ML-r2SCAN+rVV10 predicts that Hf2Te7Pb35S33 (R-3m, #166) (remark: without LO-TO splitting) has a highest-frequency Γ mode without LO–TO splitting of 270 cm⁻¹.

ML-r2SCAN+rVV10 gives Fd-3m Si(100) on Cmc21 Ca3Ti2O7(100), fit 2 (remark: this method failed a lab check) a work of separation W_sep of 1.59 J/m^2.

ML-r2SCAN+rVV10 gives a Se(10-11) slab (R-3, #148) (from the bulk band edges) a VBM depth below vacuum of 5.37 eV.

ML-r2SCAN+D3 gives amorphous Te0.49As0.3Sb0.21 (remark: a learned potential made the glass) an estimated E_g excluding tail states of 0.98 eV.

ML-r2SCAN+rVV10 predicts that MgSc6Ir2Os3Rh3 (P2_1, #4) has an estimated VBM–CBM gap of 0.00 eV.

ML-r2SCAN+rVV10 gives P63/mmc Cr2AlC(0001) on Fm-3m CaF2(111) (remark: this method failed a lab check) a work of separation W_sep of 0.71 J/m^2.

ML-r2SCAN with HSE06 band edges predicts that a phosphorus atom occupying a nitrogen lattice site in Al2(CN2)3 (R-3c, #167) (remark: further charges may be stable) has a (0/+) thermodynamic transition level above the valence band edge of 1.34 eV.

ML-HSE06 with spin–orbit coupling predicts that the In0.625Ga0.375As0.0625P0.9375/Al0.75Ga0.25As0.625P0.375 heterojunction grown on AlAs0.5P0.5(001) (remark: this method failed a lab check) has a ΔE_v (In0.625Ga0.375As0.0625P0.9375 relative to Al0.75Ga0.25As0.625P0.375) of 0.27 eV.

ML-HSE06 predicts that amorphous As21Si17S62 (remark: a learned potential made the glass) has an estimated E_g excluding tail states of 3.16 eV.

ML-r2SCAN predicts that BiKMo2O8 (P1, #1) has a hole effective mass of 3.13 m0.

ML-HSE06 predicts that amorphous silicon yttrium aluminum oxynitride (Y/(Si+Y+Al) = 0.1, Al/(Si+Y+Al) = 0.08, N/(N+O) = 0.08) (remark: a learned potential made the glass) has an estimated E_gap (incl. tail states) of 5.19 eV.

ML-HSE06 with spin–orbit coupling predicts that Ge0.875Sn0.125/ZnS0.375Se0.625 on Si0.25Ge0.75(001) (remark: this method failed a lab check) has a ΔE_c (ZnS0.375Se0.625 relative to Ge0.875Sn0.125) of 0.18 eV.

ML-r2SCAN+rVV10 with HSE06 band edges gives a film of B1 MgO(100) on cubic CdTe(110) a ΔE_v (MgO relative to CdTe) of -1.07 eV.

ML-r2SCAN predicts that Zr5Pb3Se (P63/mcm) has an incompressibility of 109 GPa.

ML-r2SCAN+rVV10 with HSE06 band edges gives the W(100)/ML WSe2 contact (remark: this method failed a lab check) a Schottky barrier height for electrons of 0.70 eV.

ML-r2SCAN+rVV10 gives a tetragonal BaTiO3(100)/cubic RbH(100) stack (remark: this method failed a lab check) a work of separation W_sep of 1.79 J/m^2.